Estimates from a network trained on simulations for materials that may not exist (not simulated directly)

Ca2TiO4 in I4/mmm, interstitial Na | ML-r²SCAN, against HSE06's band edges | deepest defect level measured from the nearest band edge 0.27 eV
Ga2O7Sb2Tl2 in No. 164 | ML-r²SCAN + SOC | conduction-electron spin splitting 0 meV
La3ZnAl2 in P-3m1 | ML-DFT (r2SCAN) | unscreened Drude plasma frequency ħω_p 2.7 eV
Ge2MnPd8 in No. 8 | ML-DFT (r2SCAN) | stiffness matrix element C44 52 GPa
Ga2Ni5Au5 in C2/m | ML-DFT (r2SCAN) | degree of transport spin polarisation 37 %
MgIr4Al2Ge4 in I-42m | ML-DFT (r2SCAN) | K 167 GPa
RbSSmTe2 in No. 8 | ML-r²SCAN+rVV10 shifted to the HSE06 gap (remark: 4f levels left out) | predicted E_onset − Eg 0.74 eV
Pt(111) on C(111) (diamond structure) | ML-r²SCAN+rVV10 (remark: this method failed a lab check) | effective work of adhesion min(W_sep, 2γ_metal) 1.9 J/m²